Estimates, from a fitted model

Moreover, Mg1.6Fe0.4DyAlTe5 has an ML-estimated band gap of 1.2 electron volts.
Moreover, HfAl₂.₂Zn₀.₈ has an ML-estimated enthalpy of formation of -0.46 eV atom⁻¹.
Moreover, Eu2 O4 Te1 (P2₁/c) has an ML-estimated refractive index of 2.3.
Moreover, Ge0.2Te0.15Pb0.85Se0.8 has an ML-estimated band gap of 0.39 electron volts.
Moreover, F1 H2 O2 Yb1 has an ML-estimated band gap of 5.1 electron volts.
Moreover, Al0.33Sc0.67N has an ML-estimated C33 of 430 gigapascals.
Moreover, Ga1 O1 Se2 Tl2 (Cc) has an ML-estimated band gap of 0.61 electron volts.
Moreover, CoBr1.84F0.16 [P-3m1] has an ML-estimated cell parameter c of 21.89 Å.
Moreover, Ca3 F11 Na2 Rb3 has an ML-estimated shear modulus of 23.8 GPa.
Moreover, CsC₄S₃N₂H₄Br has an ML-estimated ε_0 of 3.5.
Moreover, NaAgS (space group Pnma) has an ML-estimated total thermal conductivity of 0.0069 W/(cm K).
Moreover, Ce2 S4 Sr1 has an ML-estimated band gap of 1.8 electron volts.